Values estimated by a neural network:

ML-r2SCAN with HSE06 band edges run on tetragonal ScCu2BS4 (space group I-4), Cu vacancy (VCu) (remark: further charges may be stable) finished: (0/-) defect level above the top of the valence band = 0.19 eV
ML-r2SCAN+rVV10 run on rhombohedral Co7Sn6 (space group R-3m) finished: elastic shear modulus = 63 GPa
ML-r2SCAN+rVV10 run on non-crystalline SiO2-GeO2-ZnO-TiO2 (23 mol% GeO2, 13 mol% ZnO and 8 mol% TiO2, balance SiO2) (remark: a learned potential made the glass) finished: dens. = 2.92 g/cm3
ML-r2SCAN run on AlCrGa4O9 (space group Pnma) finished: clamped-ion dielectric permittivity ε(∞) = 3.87
ML-r2SCAN run on monoclinic Mg3CaSr4Si4 (space group C2/c) finished: isotopically pure average lattice thermal conductivity at 300 K (r2SCAN, BTE) = 1.99 W m⁻¹ K⁻¹
ML-r2SCAN+rVV10 run on K(110) coating on HfSiO4(101) (remark: this method failed a lab check) finished: work of interfacial separation per unit area = 0.88 J/m²
ML-r2SCAN+rVV10 run on Sr3As2S8 (space group R-3c), at 300 K finished: isotopically pure lattice thermal conductivity = 0.57 W m⁻¹ K⁻¹
ML-r2SCAN run on tetragonal ZnMg2Pd (space group I4/mmm) finished: bulk resistivity at room temperature = 6.7 μΩ cm
ML-r2SCAN run on NbAu2/Si(110) Schottky junction finished: specific interfacial energy = 0.87 J/m²
ML-HSE06 + spin-orbit coupling run on AlxGa1−xN (x = 0.5)–InxAl1−xN (x = 0.125) heterointerface, (0001) orientation, at the in-plane lattice constant of GaN (remark: this method failed a lab check) finished: barrier height for electrons going from Al0.5Ga0.5N to In0.125Al0.875N = 0.04 eV
ML-r2SCAN+rVV10 with HSE06 band edges run on Ni(001) coating on WO3(010) finished: φ_Bn = -0.02 eV
an ML model of the study of adsorption in HSE06 (starting from r2SCAN's structures) run on cubic FeCrNbTa (1 1 0) surface (space group F-43m) finished: energy of sulfur adsorption with the Heyd–Scuseria–Ernzerhof (HSE06) functional = -3.40 eV
ML-r2SCAN run on orthorhombic PdMgO3 (space group Cmmm) finished: estimated VBM–CBM gap = 0.90 eV
ML-HSE06 + spin-orbit coupling run on InP1−xSbx (x = 0.9375)–InAs heterointerface, (110) orientation, at the in-plane lattice constant of CdTe (remark: this method failed a lab check) finished: barrier height for electrons going from InP0.0625Sb0.9375 to InAs = -0.85 eV
an ML model of a dielectric-dependent hybrid + spin-orbit coupling run on SrHfO3–LaxBi1−xScO3 (x = 0.5) heterointerface, (001) orientation, at the in-plane lattice constant of AgNbO3 (remark: this method failed a lab check) finished: barrier height for holes going from SrHfO3 to La0.5Bi0.5ScO3 = -1.31 eV
ML-HSE06 run on trigonal ThS2 (thorium disulphide) (space group P-3m1), (0001) surface plane, from the bulk band edges finished: ionisation energy = 7.30 eV